Compound	Symmetry	System	Method	Remark	Result
HfAg2C3Br9	R-3	-	ML-r2SCAN	-	electronic permittivity by r2SCAN 4.0
LiYMg2S4	P2/m	-	ML-r2SCAN	-	energy of formation -1.9 eV per atom
perovskite LaLuO₃(001) grown on trigonal MgO₂H₂(0001), fit 2	-	-	ML-r2SCAN+rVV10	this method failed a lab check	work of separation 0.8 J/m²
Zn₃AlAs₃	C222₁	-	ML-r2SCAN	-	electronic permittivity 13
NaTaO₃/KₓNa₁₋ₓTaO₃ (x = 0.5) heterostructure, strained to K₀.₅Ag₀.₅TaO₃ (001)	-	-	an ML model of a dielectric-dependent hybrid+SOC	this method failed a lab check	hole barrier from the first layer into the second 0.0 eV
P6/mmm LaCu2(10-11) on R-3c RhF3(11-20)	-	-	ML-r2SCAN+rVV10	this method failed a lab check	work of separation 4.2 J/m²
Y₂RuGa₂	P4/mbm	-	ML-r2SCAN	-	energy of formation -0.6 eV per atom
B₆Y₂Mg₁₁	R-3m	-	ML-r2SCAN	-	shear modulus 43 GPa
YAs₃N₆	Fdd2	-	ML-HSE06	-	energy of formation -0.1 eV per atom
HfAl₃C₃	P6₃/mmc	(10-11) slab	ML-r2SCAN	-	surface energy 2.1 J/m²
Cs₂K₃AgBiCl₉	Pnma	-	ML-r2SCAN+rVV10	without LO-TO splitting	top optical phonon 244 cm⁻¹
Na2S3	Cmc21	-	ML-r2SCAN+rVV10	-	predicted band gap 1.4 eV